Approximate values: calculated results with some random noise added.

Property: (0/+) defect level above the top of the valence band; system: Mg on Hf's site next to Sr on Hf's site in monoclinic HfO2 (P21/c) (remark: the host may rearrange around Mg_Hf–Sr_Hf(+1); a lower state of Mg_Hf–Sr_Hf(+1) may be missing; the host may rearrange around Mg_Hf–Sr_Hf(0)); approximate DFT-r2SCAN value: -0.19 eV.
With the approximate DFT-r2SCAN functional, the (0/+) defect level above the top of the valence band for Li on Al's site next to interstitial H in wurtzite AlN (P63mc) works out to about -0.13 eV.
Next is C replacing O (C_O) in ordered Hf0.5Zr0.5O2 (No. 7, an ordered alloy), where approximate PBE0 puts the (2-/2+) defect level above the top of the valence band at 3.8 eV.
Result for Al on Si's site in Si2N2O (Cmc21), approximate PBE0 level, acceptor ionization energy (-/0): 1.40 eV.
At the approximate DFT-HSE06 level, the acceptor ionization energy (-/0) for Al replacing Ge (Al_Ge) in rutile GeO2 is 0.81 eV.
Estimated (0/+) defect level above the top of the valence band for the complex formed by substitutional Sn and substitutional S (Sn_Ge–S_Ge) in Ge (approximate DFT-HSE06): 0.49 eV.
The approximate DFT-HSE06 value of the (2+/3+) defect level above the top of the valence band for the complex formed by N replacing O and F replacing O (N_O–F_O) in c-In2O3 is about 0.67 eV.
For C on O's site next to Ta on Hf's site in HfO2 (Pca21), approximate DFT-r2SCAN gives the (-/3+) defect level above the top of the valence band as 1.2 eV.
Property: (0/+) defect level above the top of the valence band; system: the complex formed by an Al monovacancy and Ga replacing Al (V_Al–Ga_Al) in sapphire (Al2O3) (remark: Ga_Al–v_Al(+1) can rearrange into a lower defect; Ga_Al–v_Al can rearrange into a lower defect); approximate PBE0 value: about 1.42 eV.
Next is F on O's site next to La on Hf's site in HfSiO4 (I41/amd) (remark: the host may rearrange around F_O–La_Hf(-2)), where approximate DFT-r2SCAN puts the (2-/0) defect level above the top of the valence band at about 5.06 eV.
The predicted (2-/-) defect level above the top of the valence band for the complex formed by a W monovacancy and a Se monovacancy (V_W–V_Se) in 2H-WSe2 (remark: a lower state of v_Se–v_W(-1) may be missing; the host may rearrange around v_Se–v_W(-2)), using approximate DFT-r2SCAN, is about 0.60 eV.
Method: approximate DFT-HSE06; property: (2-/-) defect level above the top of the valence band; structure: the complex formed by Li replacing Al and Li replacing Al (Li_Al–Li_Al) in AlN (remark: Li_Al–Li_Al can rearrange into a lower defect); value: 1.6 eV.
For the complex formed by Sn replacing Hf and Nb replacing Hf (Sn_Hf–Nb_Hf) in monoclinic HfO2 (No. 14), we find the approximate DFT-r2SCAN (2-/0) defect level above the top of the valence band to be 3.59 eV.
With exchange and correlation described by approximate DFT-HSE06, the acceptor ionization energy (-/0) for the complex formed by C replacing N and B replacing Si (C_N–B_Si) in sinoite (Si2N2O) (remark: B_Si–C_N can rearrange into a lower defect) is about 1.92 eV.
For the acceptor ionization energy (-/0) of the complex formed by C replacing O and C replacing Al (C_O–C_Al) in α-Al2O3 (No. 167) (remark: a level of C_Al–C_O may be missing), approximate PBE0 yields 4.06 eV.
Evaluating the (0/+) defect level above the top of the valence band for the complex formed by H in an interstitial position and Li replacing Ga (H_i–Li_Ga) in β-Ga2O3 (No. 12) with approximate DFT-HSE06 gives about 0.97 eV.
